Predictions of a model fitted to DFT for possibly hypothetical materials:

CuCr₂PaO₈ in I4̄m2 by ML-r2SCAN meta-GGA => ΔE to next VB (same spin) 0.082 eV
Ag₄H₃Cl in R3̄m by ML-r2SCAN meta-GGA => VB1–VB2 splitting 0.069 eV
In₃Co₂Cu₃ in Fmmm by ML-r2SCAN meta-GGA => ΔE_f with SOC 0.07 eV per atom
LaSmB₂S₆ in P1̄ by ML-r2SCAN meta-GGA => strongest infrared line wavenumber 888 cm-1
In0.9375Al0.0625As0.875Sb0.125/In0.125Al0.125Ga0.75Sb on In0.8125Ga0.1875As(001) by ML-HSE06+SOC => predicted energy gap of the second layer 0.67 eV
Ca₂Pd₆BiSb in C2/m by ML-r2SCAN meta-GGA => C33 126 GPa
LaAu₄In₈Si in C2/m by ML-r2SCAN meta-GGA => largest principal plasma frequency 5.07 eV
RbTlS₄ in P2/m by ML-r²SCAN+rVV10 => Debye temperature from the mean phonon frequency 310 K
GaCrMo₂O₈ in Cmm2 by ML-r²SCAN+U => mass per unit volume 5.87 g/cc
CaSeO₄ in Cmce, at 300 K by ML-r2SCAN meta-GGA => κ-weighted median phonon relaxation time 5.0 ps
Mg2PbF6 in I212121, at 300 K by ML-r²SCAN+U => κ_L,c 1.71 W/mK
Ba8LaCu6Sb2 in I41/amd by ML-r2SCAN meta-GGA => density of states at the Fermi level 0.546 per eV per atom
CuCo₄Ga₂Te₁₂ in C2/m by ML-r²SCAN+rVV10 => E_coh 3.33 eV per atom
Ba₂AlGeP in P2₁/m by ML-r²SCAN+rVV10 => C12 17 GPa
SrCa2SbAs in P4mm by ML-r²SCAN+rVV10 shifted to the HSE06 gap => zero-frequency electronic birefringence Δn(0) 0.040
HfPt₅Ga in P4/mmm by ML-r2SCAN meta-GGA => vibrational free energy at 600 K -194 meV per atom
Hg₂MoO₃(TeO₃) in Pbcm by ML-DD-r²SCANH with spin-orbit coupling => smallest vertical gap relative to the band gap E_g, both from DD-r2SCANH 0.072 eV
winstanleyite (TiTe₃O₈) by ML-r2SCAN meta-GGA => refractive index 2.27
MgCu₂Y₉ in P6/mmm by ML-r2SCAN meta-GGA => reflectance (λ = 650 nm) 57.2 %
YAgMgF₆ in P4₂nm, Zn at the Y position by ML-r²SCAN with HSE06 band edges (remark: further charges may be stable) => transition level ε(0/1-) measured down from the CBM 3.73 eV
TiOI in Pmmn, at 300 K by ML-r²SCAN+U+rVV10 => phononic thermal diffusivity 5.0 mm²/s
MgAl₁₂O₁₉ in P6₃mc, at 300 K by ML-r2SCAN meta-GGA => phononic thermal diffusivity 6.4 mm²/s
Sr6Mg4AlGa3Te3 in Amm2 by ML-r2SCAN meta-GGA => Fermi velocity v_F (rms) 3.63 ×10⁵ m/s
CaY6Se8 in Fm-3m by ML-r²SCAN+rVV10 => imaginary dielectric function ε_2(633 nm) 1.6